Neural-network predictions for possibly hypothetical materials

We ran ML-r2SCAN+rVV10 on CsCdSb (No. 216) and found that its electron DOS effective mass is 0.131 m₀.
We ran ML-r²SCAN on Ti5Co2AlC5 (No. 123) and found that its absolute spin polarisation at the Fermi level is 0.3 %.
We ran ML-r²SCAN on Sr2Zn2AsP3 (No. 131) and found that its solar absorptance of an opaque sample is 53.7 %.
When KBa4Sb3O (I4/mcm) is calculated with ML-r2SCAN+rVV10, the Poisson's ratio (μ) is 0.236.
We ran ML-r2SCAN+rVV10 on GeZn2 (No. 15) and found that its hyperbolic spectral bandwidth Δ(ħω) is 0.000 eV.
When Ag2Ga2Te3S (C2) (at 300 K) is calculated with ML-r2SCAN+rVV10, the lattice thermal conductivity at a grain size of 100 nm is 0.62 W/m-K.
We ran ML-r2SCAN+SOC on Nb2Se9 (No. 2) and found that its VB spin-splitting coefficient α is 0.0000 eV Å.
When SrLa2Re4As4 (Pmmm) is calculated with ML-r²SCAN, the C33 is 150 GPa.